Estimates from a network trained on simulations for materials that may not exist (not calculations)

TaPt gate electrode on a-SiO<sub>2</sub> by ML-r2SCAN (remark: a learned potential made the glass; this method failed a lab check) → WF_eff 4.4 eV
monoclinic InSbSe [Pm, monoclinic] by ML-r2SCAN+rVV10 → κ<sub>L</sub> (avg., isotopically pure, 300 K, r2SCAN-BTE) 3 W/(m·K)
cubic Ti<sub>3</sub>Os [Pm-3n, cubic], (100) face by ML-r2SCAN → r2SCAN-calculated adsorption energy E<sub>ads</sub> for NH<sub>3</sub> -1.3 eV
rhombohedral W<sub>6</sub>OBr<sub>3</sub>Cl<sub>7</sub> [R32, rhombohedral] by ML-r2SCAN+rVV10 → estimated band gap E<sub>g</sub> 2.6 eV
rhombohedral La<sub>8</sub>Ag<sub>5</sub>Pd<sub>12</sub>Au<sub>10</sub> [R3m, rhombohedral] by ML-r2SCAN → plasma energy ħω_p 2.8 eV
tetragonal Cu<sub>2</sub>CdGeSe<sub>4</sub>(001)/cubic CaSe(100) junction by ML-r2SCAN+rVV10 (remark: this method failed a lab check) → work of separation 0.6 J m-2
triclinic Mg<sub>9</sub>V<sub>10</sub>O<sub>24</sub> [P-1, triclinic] by ML-r2SCAN+U+rVV10 → estimated band gap E<sub>g</sub> 1.0 eV
cubic MgZnSi [F-43m, cubic] by ML-HSE06 → estimated band gap E<sub>g</sub> 0.2 eV
BiScO<sub>3</sub>/LaGa<sub>0.5</sub>Sc<sub>0.5</sub>O<sub>3</sub> heterojunction, pseudomorphic on SrTiO<sub>3</sub>(001) by an ML model of a dielectric-dependent hybrid + spin-orbit coupling (remark: this method failed a lab check) → conduction band offset E<sub>c</sub>(LaGa<sub>0.5</sub>Sc<sub>0.5</sub>O<sub>3</sub>) − E<sub>c</sub>(BiScO<sub>3</sub>) 2.1 eV
La2HfTe4Se [Pnma], (010) surface by ML-r2SCAN+rVV10 → E<sub>surf</sub> 0.6 J m-2
a-Ta<sub>0.9</sub>Mg<sub>0.1</sub>O<sub>1.71</sub>N<sub>0.43</sub> deposited on 1L-MoS<sub>2</sub> by ML-r2SCAN with hybrid band edges (remark: a learned potential made the glass; this method failed a lab check) → conduction-band offset ΔE<sub>c</sub> (Ta<sub>0.9</sub>Mg<sub>0.1</sub>O<sub>1.71</sub>N<sub>0.43</sub> minus MoS<sub>2</sub>) 0.9 eV
triclinic C<sub>7</sub>H<sub>12</sub>Li<sub>2</sub>O<sub>11</sub>S [P-1, triclinic], (011) face, from the bulk band edges by ML-r2SCAN+rVV10 → VBM depth below vacuum 5.9 eV
Ni2C6Pd [C2/m] by ML-HSE06 → estimated band gap E<sub>g</sub> 0.0 eV
tetragonal ZnCd<sub>3</sub>Bi<sub>8</sub>O<sub>16</sub> [I-4, tetragonal] by ML-r2SCAN → compression modulus 51 GPa
tetragonal Zr<sub>2</sub>Zn [I4/mmm, tetragonal], (101) face by ML-r2SCAN → vacuum work function 3.6 eV
La2Ni3 on GaAs(001) by ML-r2SCAN → specific interface energy γ<sub>i</sub> -1.9 J m-2
cubic Hf<sub>3</sub>Sb [Pm-3n, cubic] by ML-PBEsol + spin-orbit coupling → room-temperature resistivity 80 uOhm cm
hexagonal CdSe(11-20) with a rock-salt LiI(100) overlayer by ML-r2SCAN+rVV10 with HSE06 band edges → valence band offset E<sub>v</sub>(LiI) − E<sub>v</sub>(CdSe) -0.4 eV
glassy Si<sub>26.4</sub>Al<sub>10.8</sub>O<sub>50.9</sub>N<sub>11.9</sub> by an ML model of a learned potential → mass density ρ<sub>m</sub> 2.5 g/cc
Ba2NbMoO6 [I41/amd] by ML-r2SCAN → shear modulus μ 95 GPa
In0.5625Ga0.4375As/GaAs0.4375Sb0.5625 on GaAs(001) by ML-HSE06 + spin-orbit coupling (remark: this method failed a lab check) → conduction band offset E<sub>c</sub>(GaAs<sub>0.4375</sub>Sb<sub>0.5625</sub>) − E<sub>c</sub>(In<sub>0.5625</sub>Ga<sub>0.4375</sub>As) 0.6 eV
B2 HoMg(100)/orthorhombic KAuO<sub>2</sub>(010) interface by ML-r2SCAN+rVV10 with HSE06 band edges (remark: this method failed a lab check; 4f levels left out) → n-SBH 1.2 eV
monoclinic antimony(III) telluride [C2/m, monoclinic], (Sb_Te + Te_Sb) defect complex, charge: 0 by ML-r2SCAN+rVV10 → close anti-site pair energy 0.8 eV
tetragonal calcium fluoride [P4<sub>2</sub>/mnm, tetragonal], migration of the F interstitial, ion charge: -1, path: the easiest by ML-HSE06 on a learned potential's paths → E<sub>m</sub> 0.3 eV
hexagonal Zr<sub>3</sub>Sn [P6<sub>3</sub>/mmc, hexagonal] by ML-r2SCAN (remark: without LO-TO splitting) → highest-frequency Γ mode without LO–TO splitting 199 cm-1
KGaGeP4Se7 [Cmcm], temperature: 300 by ML-r2SCAN → κ<sub>L</sub> (avg., isotopically pure, 300 K, r2SCAN-BTE) 0.4 W/(m·K)
rhodium containing dissolved cobalt at 750 kelvin by ML-r2SCAN → free energy change per solute atom on segregation from the bulk to grain boundaries -0.2 eV
rhombohedral Rb<sub>2</sub>Ag<sub>2</sub>TiTe<sub>4</sub> [R3, rhombohedral] by ML-r2SCAN → estimated band gap E<sub>g</sub> 1.3 eV
glassy B<sub>15.1</sub>Si<sub>12.7</sub>Zn<sub>12</sub>O<sub>60.2</sub> by ML-r2SCAN (remark: a learned potential made the glass) → total dielectric constant (electronic + ionic) 5.8
tetragonal ordered In<sub>0.5</sub>Al<sub>0.5</sub>Sb [I-42d, tetragonal], substitutional Fe on the In site by ML-DD-RSH-CAM (remark: further charges may be stable) → (0/−1) defect level above the top of the valence band 0.3 eV
Sc2MgIn5 [Pbam] by ML-r2SCAN → compression modulus 66 GPa
cubic GaSb(110)/pyrite-type PtAs<sub>2</sub>(100) junction by ML-r2SCAN+rVV10 (remark: this method failed a lab check) → work of separation 1.3 J m-2